A fitted model's guesses for known or invented materials (not calculations):

1. Cu(111) contact to single-layer WSe$_{2}$: ML-r2SCAN+rVV10 with HSE06 band edges (remark: this method failed a lab check) E$_{c}$ − E$_{F}$ at the interface 0.6 eV
2. junction between Hg$_{x}$Cd$_{1-x}$Se (x = 0.5625) and In$_{0.1875}$Al$_{0.5}$Ga$_{0.3125}$P$_{0.1875}$Sb$_{0.8125}$, (001) orientation, at the in-plane lattice constant of InP: ML-HSE06 + spin-orbit coupling (remark: this method failed a lab check) valence band discontinuity ΔE$_{v}$ (positive if higher in Hg$_{0.5625}$Cd$_{0.4375}$Se) -0.8 eV
3. Na$_{3}$Fe$_{2}$Cu$_{14}$Se$_{17}$ [No. 12]: ML-r2SCAN, from the Fermi surface average unscreened plasma frequency 1.7 eV
4. GaN(10$\bar{1}$0)/NbIr$_{3}$ interface: ML-r2SCAN with HSE06 band edges (remark: this method failed a lab check) E$_{c}$ − E$_{F}$ at the interface 1.2 eV
5. Au$_{8}$Ge$_{2}$P [No. 12]: ML-r²SCAN bulk modulus 106 GPa
6. a-As–Sb–Te–Se (42 at.% As, 20 at.% Sb, 33 at.% Te and 5 at.% Se): ML-r²SCAN (remark: a learned potential made the glass) dielectric constant κ (static) 31
7. a-SiTiMgO$_{x}$ (Si:Ti:Mg = 64:29:7): ML-r2SCAN+rVV10 (remark: a learned potential made the glass) formation energy per atom -3.0 eV atom⁻¹
8. NaLi$_{14}$LaMg$_{7}$Se$_{2}$O$_{14}$ [No. 139]: ML-r²SCAN E$_{form}$ -2.3 eV atom⁻¹
9. (310) CaGa$_{5}$ surface [No. 139]: ML-r²SCAN surface formation energy 0.6 J/m2
10. ZrSiTe contact to single-layer PdSe$_{2}$: ML-r2SCAN+rVV10 unrelaxed work of separation W$_{sep}$ 0.3 J/m2
11. amorphous Si0.7La0.3O1.13N0.48 on GaSb: ML-r2SCAN with hybrid band edges (remark: a learned potential made the glass; this method failed a lab check) conduction band offset (Si$_{0.7}$La$_{0.3}$O$_{1.13}$N$_{0.48}$ relative to GaSb) 2.8 eV
12. ScTeSe$_{4}$ [No. 12]: ML-HSE06 estimated E$_{g}$ 0.0 eV